the ZrRhGe$_{2}$(041) surface [No. 55] was studied in an ML model of the study of adsorption in HSE06 (starting from r2SCAN's structures), where its adsorption energy of CO by HSE06 equals -1.59 eV.
Within ML-r2SCAN+rVV10, LaPd$_{3}$(100) [Pm$\bar{3}$m] on top of WB$_{2}$(10$\bar{1}$2) [P6$_{3}$/mmc] (remark: this method failed a lab check) is found to have a work of separation of 3.66 J/m².
crystalline Cu3Ni on amorphous HfO2 with 4.5 O/nm² between them was studied in ML-r2SCAN (remark: a learned potential made the glass), where its unrelaxed work of separation equals 2.46 J/m².
Within ML-HSE06, MgAlBO4 [I-4] is found to have an estimated band gap of 6.98 eV.
Neutral V$_{O}$ in Ba$_{2}$PbZrO$_{6}$ [No. 148] (in the oxygen-rich limit) was studied in ML-r2SCAN, where its defect formation energy equals 2.94 eV.
Within ML-HSE06, the Ba$_{3}$Fe$_{4}$MoAs$_{4}$O$_{14}$F$_{11}$(110) surface [No. 59] (from the bulk band edges) is found to have an ionization energy of 6.04 eV.
Within ML-r2SCAN, the Mo$_{3}$Pd–a-SiO$_{2}$ interface (remark: a learned potential made the glass) is found to have a unrelaxed work of separation of 1.04 J/m².
Ta$_{4}$Mo$_{4}$V [No. 139] was studied in ML-r2SCAN, where its estimated band gap equals 0.00 eV.
the Ni$_{5}$Ga$_{3}$/β-Ga$_{2}$O$_{3}$(001) interface was studied in ML-r2SCAN with HSE06 band edges (remark: this method failed a lab check), where its electron barrier equals 0.98 eV.
amorphous Si$_{0.33}$Te$_{0.26}$Se$_{0.41}$ was studied in ML-r2SCAN+rVV10 (remark: a learned potential made the glass), where its formation energy equals -0.23 eV/atom.
Within ML-r2SCAN, the WB/GaN(10$\bar{1}$0) interface is found to have an interface energy of 2.33 J/m².
AgBO$_{2}$ [No. 11] was studied in ML-r2SCAN, where its shear modulus equals 18.8 GPa.
O$_{As}$ in ZnAs$_{2}$ [No. 96] was studied in ML-r2SCAN with HSE06 band edges (remark: further charges may be stable), where its transition level above valence band (0/-1) equals 0.90 eV.
amorphous La$_{0.59}$P$_{0.41}$O$_{1.91}$ was studied in ML-r2SCAN+rVV10 (remark: a learned potential made the glass), where its Young's modulus equals 66 GPa.
Within ML-r2SCAN, the HfFe$_{3}$Ge$_{2}$(10$\bar{2}$) surface [No. 11] is found to have a work function of 4.27 eV.
Within ML-r2SCAN with HSE06 band edges, the Ni$_{3}$Sb/Ge(110) interface (remark: this method failed a lab check) is found to have an electron barrier of 0.57 eV.